Estimates from a network trained on simulations for materials that may not exist (not first-principles results).

1. Li2AgZrCl8 (space group P-1): ML-r2SCAN+rVV10 ΔHf (incl. SOC) -1.70 eV atom⁻¹
2. tetragonal FePt8 (space group I4/mmm, tetragonal), neutral Fe vacancy, Fe-rich growth conditions: ML-r²SCAN change in net magnetic moment -4.96 μB
3. hexagonal Nb4CFe2 (space group P-62m, hexagonal): ML-r²SCAN lowest principal unscreened plasma frequency 1.97 eV
4. orthorhombic Ba2La2Mg5Ga4 (space group Ibam, orthorhombic): ML-r²SCAN lowest principal unscreened plasma frequency 1.50 eV
5. NaLaFe2C4 (space group R-3m): ML-r²SCAN cohesive energy Ec 5.55 eV atom⁻¹
6. monoclinic Ni2C3 (space group Cm, monoclinic), neutral Ni vacancy: ML-r²SCAN M_tot(with vacancy) − M_tot(pristine) 0.012 μB
7. monoclinic SrBi(BO3)2 (space group C2/c, monoclinic): ML-r²SCAN average imaginary part of the interband relative permittivity (800–2500 nm) 0.3
8. monoclinic KPu(SO4)2 (space group P21/c, monoclinic): ML-r2SCAN+U volume magnetization μ0M 0.350 T
9. monoclinic Sr6CoV2O12 (space group C2/m, monoclinic): ML-r2SCAN+U shifted to the HSE06 gap α at 589 nm (direct transitions only) 0.0 per μm
10. tetragonal Mn2SiSe4 (space group I-42m, tetragonal): ML-r2SCAN+rVV10 specific isochoric heat capacity cv at T = 298 K 0.355 J g⁻¹ K⁻¹
11. orthorhombic CrW3S4O24 (space group Amm2, orthorhombic): ML-r²SCAN ionic part of the relative permittivity 7.8
12. orthorhombic ordered Cd0.5Hg0.5S (space group Pmc21, orthorhombic): ML-r²SCAN mean sound velocity vm 1.74 km s⁻¹
13. Ge2CuGa (space group I4/mmm): ML-r²SCAN net spin moment 0.000 μ_B/atom
14. monoclinic Si2O3(SO3) (space group C2/m, monoclinic), (010) slab: ML-r²SCAN directionally averaged tensile surface stress 0.26 N/m
15. orthorhombic Al7GeB4 (space group Amm2, orthorhombic): ML-r²SCAN cohesive energy Ec 4.47 eV atom⁻¹
16. triclinic Sr8Po3TeF8 (space group P-1, triclinic): ML-r2SCAN + SOC coefficient α of the linear-in-k spin splitting in the conduction band 0.0000 eV Å